Formula & Symmetry & Functional & Second-order elastic constant C$_{11}$ [GPa] \\
\hline
BaPd(BO$_3$)$_2$ & R$\bar{3}$ & ML-r²SCAN & 241 \\
SrNi$_2$Zr$_5$ & Immm & ML-r²SCAN & 125 \\